# Properties predicted by machine learning for materials that may not exist (not simulated directly)

Crystal	Functional	Remark	Separation energy per unit area [J/m^2]
TaAgTe3 in bilayer form	ML-r²SCAN+rVV10	this method failed a lab check	0.331
FeCoTe4 in bilayer form	ML-r²SCAN+rVV10	this method failed a lab check	0.566
(IO)2SO4 in bilayer form	ML-r²SCAN+rVV10	this method failed a lab check	0.266
CaHCl in bilayer form	ML-r²SCAN+rVV10	this method failed a lab check	0.363